Surrogate-model predictions

Calculations on R-3m LiPb(10-11) on I-42m Ag2ZnSnS4(001) with ML-estimated r²SCAN+rVV10 (remark: this method failed a lab check: work of separation) yield a W_sep of 1.4 J/m².
Calculations on cubic LaPb3(110)/cubic LaPt2(111) with ML-estimated r²SCAN+rVV10 yield a W_sep of 2.2 J/m².
Calculations on P41212 SiO2(001) on Pnma Ca2Sn(100) with ML-estimated r²SCAN+rVV10 yield a W_sep of 2.6 J/m².
Calculations on Co(0001) on Si2N2O(010) (sinoite structure) with ML-estimated r²SCAN+rVV10 (remark: this method failed its lab check) yield a W_sep of 2.5 J/m².
With ML-estimated r²SCAN+rVV10, we obtain for cubic Cu3Au(100)/tetragonal AgInSe2(101) (remark: this method failed a lab check: work of separation) a W_sep of 1.6 J/m².
Calculations on the Re(0001)–WO3(001) interface with ML-estimated r²SCAN+rVV10 (remark: this method failed a lab check: a work of adhesion's change between two substrates) yield a W_sep of 1.1 J/m².
With ML-estimated r²SCAN+rVV10, we obtain for B2 PrMg(100)/rhombohedral MoS2(0001) (remark: this method failed a lab check: work of separation) a W_sep of 1.4 J/m².
Calculations on cubic PbSe(100)/cubic YN(100) with ML-estimated r²SCAN+rVV10 yield a W_sep of 0.7 J/m².
With ML-estimated r²SCAN+rVV10, we obtain for P21/c MoO2(010) on Fmmm Cs2P3(001) (remark: this method failed a lab check: work of separation) a W_sep of 0.6 J/m².
Calculations on cubic NbO(110)/trigonal MgI2(0001) with ML-estimated r²SCAN+rVV10 (remark: this method failed a lab check: work of separation) yield a W_sep of 0.4 J/m².
With ML-estimated r²SCAN+rVV10, we obtain for P63/mmc RhTe(10-11) on Fm-3m HgF2(100) (remark: this method failed a lab check: work of separation) a W_sep of 1.2 J/m².
With ML-estimated r²SCAN+rVV10, we obtain for antifluorite Rh2P(100)/cubic GaAs(100) (remark: this method failed a lab check: work of separation) a W_sep of 3.7 J/m².
With ML-estimated r²SCAN+rVV10, we obtain for P-6m2 ZrTe(10-10) on I41/a CaMoO4(101) (remark: this method failed a lab check: work of separation) a W_sep of 0.3 J/m².
Calculations on orthorhombic YSi(111)/tetragonal Nb3Si2(100) with ML-estimated r²SCAN+rVV10 yield a W_sep of 2.8 J/m².
With ML-estimated r²SCAN+rVV10, we obtain for monoclinic Nb6C5(110)/fcc Cu(111) a W_sep of 3 J/m².
With ML-estimated r²SCAN+rVV10, we obtain for hexagonal TiSe(10-10)/trigonal ZrSe2(0001) (remark: this method failed a lab check: work of separation) a W_sep of 0.3 J/m².
With ML-estimated r²SCAN+rVV10, we obtain for tetragonal Ti4O5(101)/MAX-phase Zr2InN(0001) a W_sep of 3.1 J/m².
Calculations on tetragonal Sr4As2O(110)/orthorhombic Cs2P3(111) with ML-estimated r²SCAN+rVV10 yield a W_sep of 0.5 J/m².
Calculations on P63/mmc Pt2B(0001) on Fm-3m TiN(100) with ML-estimated r²SCAN+rVV10 yield a W_sep of 2.2 J/m².
Calculations on I4/mmm TaNi2(112) on Fm-3m LiCl(100) with ML-estimated r²SCAN+rVV10 (remark: this method failed a lab check: work of separation) yield a W_sep of 0.6 J/m².
With ML-estimated r²SCAN+rVV10, we obtain for Ce(111) on TaN(11−20) (ε-TaN structure) (remark: this method has passed no lab check, and failed one on pairs that react) a W_sep of 3.2 J/m².
Calculations on cubic SrHg(110)/hexagonal Ti2GaC(0001) with ML-estimated r²SCAN+rVV10 yield a W_sep of 2.3 J/m².
Calculations on L12 Ni3Si(110)/L21 Co2FeAl(111) with ML-estimated r²SCAN+rVV10 yield a W_sep of 5.1 J/m².
Calculations on tetragonal BaWO4(101)/orthorhombic BaPdS2(010) with ML-estimated r²SCAN+rVV10 yield a W_sep of 0.9 J/m².
With ML-estimated r²SCAN+rVV10, we obtain for cubic ThN(100)/tetragonal YB4(001) a W_sep of 4.6 J/m².
With ML-estimated r²SCAN+rVV10, we obtain for P-3m1 La2O3(0001) on P4/nmm LaSF(001) a W_sep of 0.8 J/m².
With ML-estimated r²SCAN+rVV10, we obtain for hexagonal NaO(10-10)/InSe(0001) (P-6m2) a W_sep of 0.4 J/m².
Calculations on 4H SiC(10-10) on R-3m KPrTe2(10-14) with ML-estimated r²SCAN+rVV10 yield a W_sep of 1.1 J/m².
Calculations on tetragonal Ta2Si(211)/cubic Co2MnSi(111) with ML-estimated r²SCAN+rVV10 yield a W_sep of 4.6 J/m².
Calculations on tetragonal NbPd3(001)/hexagonal ScB2(11-20) with ML-estimated r²SCAN+rVV10 yield a W_sep of 4.5 J/m².
With ML-estimated r²SCAN+rVV10, we obtain for tetragonal ScVO4(110)/orthorhombic ScAlN2(100) [wurtzite (11-20)] a W_sep of 1.3 J/m².
Calculations on fcc Rh(100)/tetragonal Sr2TiO4(001) with ML-estimated r²SCAN+rVV10 (remark: this method failed a lab check: work of separation) yield a W_sep of 1.4 J/m².